Estimated by a model fitted to DFT

According to estimated HSE06 hybrid DFT, the magnesium-molybdenum pair (Mg_Zn–Mo_Zn) in ZnO has an E_b (positive if bound) for Fermi energy at mid-gap of -0.01 eV.

According to ML-estimated HSE06 hybrid DFT, Zn on Ge's site next to interstitial Cu in rutile GeO2 (space group P42/mnm) has an E_b (positive if bound) for neutral pair from neutral constituents of 5.88 eV.

At the ML-predicted HSE06 hybrid DFT level, the tin-tungsten pair (Sn_Al–W_Al) in theta-Al2O3 shows an E_b (positive if bound) for Sn_Al (q = +1) + W_Al (q = +1) -> (Sn_Al–W_Al) (q = +2) of -0.43 eV.

According to ML-estimated HSE06 hybrid DFT, the zirconium-yttrium pair (Zr_Y–Y_i) in cubic Y2O3 (space group Ia-3) has an E_b (positive if bound) for Fermi energy at the conduction band edge of 0.95 eV.